Calculated results with some random noise added

[approximate HSE06] monoclinic HfO2, tungsten replacing a hafnium atom beside a silicon atom occupying a hafnium site: energy lowering upon pairing, Si_Hf(-1) + W_Hf(-1) → Si_Hf–W_Hf(-2) = -0.2 eV
[approximate HSE06] alpha-Al2O3 in R-3c, one Zn atom in place of a host Al atom and N on the O sublattice side by side: binding energy of the pair in charge state -2 = -0.67 eV
[approximate HSE06] rhombohedral LaAlO3, nearest-neighbour pair of the N-on-O substitution and Ca on the La sublattice (remark: the host may rearrange around Ca_La–N_O(0)): binding energy (positive if they attract) (between neutral defects) = 1.84 eV
[approximate HSE06] wurtzite AlN, Mg_Al-V_Al pair (remark: Mg_Al–v_Al can rearrange into a lower defect; v_Al can rearrange into a lower defect): binding energy (attraction positive) for Mg_Al(-1) + v_Al(+1) → Mg_Al–v_Al(0) = 0.38 eV